Values estimated by a neural network for materials that may not exist

When amorphous Ge41Se28Si31 is calculated with ML-DFT-r2SCAN (remark: a learned potential made the glass), the static relative permittivity ε_r is 15.6.